Surrogate-model predictions

At the surrogate hybrid DFT (HSE06) level, the Se–Li complex (SeN–LiAl) in wurtzite AlN (P6₃mc, No. 186) shows a pairing energy ((Li_Al-Se_N)•••• formed from Li_Al• + Se_N•••, positive means attraction) of 4.14 eV.
At the ML-predicted hybrid DFT (HSE06) level, the Te–Pd complex (TeC–PdSi) in 4H-SiC shows a pairing energy ((Pd_Si-Te_C)× formed from Pd_Si′′ + Te_C••, positive means attraction) of 2.67 eV.